Estimates for ideal, clean interfaces

{"compound": "TiB₂ (101̄1) deposited on Mo₂N (100)", "method": "estimated r2SCAN+rVV10", "work of separation (WoS) [J/m2]": 3.6}
{"compound": "Ti₆O (0001) deposited on HfMo₂ (111)", "method": "estimated r2SCAN+rVV10", "work of separation (WoS) [J/m2]": 5.8}
{"compound": "Be (101̄1) deposited on CaCl₂ (010)", "method": "estimated r2SCAN+rVV10", "remark": "this method failed a lab check: work of separation", "work of separation (WoS) [J/m2]": 0.4}
{"compound": "TaTe₄ (110) deposited on TaIr₃ (110)", "method": "estimated r2SCAN+rVV10", "work of separation (WoS) [J/m2]": 2.3}
{"compound": "ZrW₂ (100) deposited on Y₃TaO₇ (010)", "method": "estimated r2SCAN+rVV10", "remark": "this method failed a lab check: work of separation", "work of separation (WoS) [J/m2]": 1.9}
{"compound": "CdAs₂ (100) deposited on Ba₄Sb₂O (101)", "method": "estimated r2SCAN+rVV10", "work of separation (WoS) [J/m2]": 1}
{"compound": "4H SiC(0001)B on P63/mmc K3Sb(10-10)", "method": "estimated r2SCAN+rVV10", "work of separation (WoS) [J/m2]": 1.4}
{"compound": "NiSi₂ (111) deposited on ZrRu (110)", "method": "estimated r2SCAN+rVV10", "work of separation (WoS) [J/m2]": 3.8}
{"compound": "Fe(110) on SrVO3(110) (cubic perovskite structure)", "method": "estimated r2SCAN+rVV10", "remark": "this method has passed no lab check, and failed one on pairs that react", "interfacial cleavage energy [J/m2]": 1.8}
{"compound": "TiAl (001) deposited on Pt (100)", "method": "estimated r2SCAN+rVV10", "work of separation (WoS) [J/m2]": 7.5}
{"compound": "Ir (111)/TaN (112̄0) (ε-TaN type)", "method": "estimated r2SCAN+rVV10", "remark": "this method has passed no lab check, and failed one on pairs that react", "interfacial cleavage energy [J/m2]": 2.5}
{"compound": "Fm-3m Th(100) on C2/m Y2Si2O7(110)", "method": "estimated r2SCAN+rVV10", "remark": "this method failed a lab check: work of separation", "work of separation (WoS) [J/m2]": 1.1}
{"compound": "Pm-3n V3Ge(110) on I4/mmm In(101)", "method": "estimated r2SCAN+rVV10", "work of separation (WoS) [J/m2]": 2.9}
{"compound": "R-3m RbSmSe2(10-14) on R3c BiAlO3(11-20)", "method": "estimated r2SCAN+rVV10", "work of separation (WoS) [J/m2]": 1}
{"compound": "CoSi₂ (110) deposited on Ag₂F (011̄1)", "method": "estimated r2SCAN+rVV10", "work of separation (WoS) [J/m2]": 1.7}
{"compound": "P63/mmc MoS2(0001) on Cmcm Ca3VN3(100)", "method": "estimated r2SCAN+rVV10", "work of separation (WoS) [J/m2]": 0.8}
{"compound": "Pnma PtSi(101) on P63/mcm Hf5Al3N(10-10)", "method": "estimated r2SCAN+rVV10", "work of separation (WoS) [J/m2]": 3.4}
{"compound": "PtS₂ (0001) deposited on SnF₃ (111)", "method": "estimated r2SCAN+rVV10", "work of separation (WoS) [J/m2]": 0.2}
{"compound": "NbIr (100) deposited on Ti₂GaN (0001)", "method": "estimated r2SCAN+rVV10", "work of separation (WoS) [J/m2]": 5.7}
{"compound": "AlAs (110) deposited on RuGa₂ (001)", "method": "estimated r2SCAN+rVV10", "work of separation (WoS) [J/m2]": 1.6}
{"compound": "Pnma SrRuO3(100) on Pnma CaSnO3(001)", "method": "estimated r2SCAN+rVV10", "remark": "this method failed a lab check: work of separation", "work of separation (WoS) [J/m2]": 3.3}
{"compound": "Pt₃Si (110) deposited on Rh (100)", "method": "estimated r2SCAN+rVV10", "work of separation (WoS) [J/m2]": 4.2}
{"compound": "Ta (110)/rock salt-type TaC (001)", "method": "estimated r2SCAN+rVV10", "remark": "this method has passed no lab check, and failed one on pairs that react", "interfacial cleavage energy [J/m2]": 4}
{"compound": "MoO₃ (100) deposited on SrTe (100)", "method": "estimated r2SCAN+rVV10", "work of separation (WoS) [J/m2]": 0.5}
{"compound": "NiSi (001) deposited on MgSiN₂ (100)", "method": "estimated r2SCAN+rVV10", "remark": "this method failed a lab check: work of separation", "work of separation (WoS) [J/m2]": 3.2}
{"compound": "Ce (001)/TaN-terminated TaN (101̄1) (tungsten carbide type)", "method": "estimated r2SCAN+rVV10", "remark": "this method has passed no lab check, and failed one on pairs that react", "interfacial cleavage energy [J/m2]": 3.4}
{"compound": "ThSe₂ (001) deposited on hexagonal BN (0001)", "method": "estimated r2SCAN+rVV10", "work of separation (WoS) [J/m2]": 0.3}
{"compound": "Pt₂Si (101) deposited on cubic La (100)", "method": "estimated r2SCAN+rVV10", "work of separation (WoS) [J/m2]": 3.6}
{"compound": "CuAl₂ (101) deposited on PaN (111)", "method": "estimated r2SCAN+rVV10", "work of separation (WoS) [J/m2]": 3.1}
{"compound": "NaYS₂ (101̄4) deposited on BaSrTi₂O₆ (110) [perovskite (100)]", "method": "estimated r2SCAN+rVV10", "work of separation (WoS) [J/m2]": 1.8}
{"compound": "Sr₂Sn (001) deposited on Th₂N₂Te (102)", "method": "estimated r2SCAN+rVV10", "work of separation (WoS) [J/m2]": 0.8}
{"compound": "VRh₃ (110) deposited on YB₁₂ (110)", "method": "estimated r2SCAN+rVV10", "work of separation (WoS) [J/m2]": 5}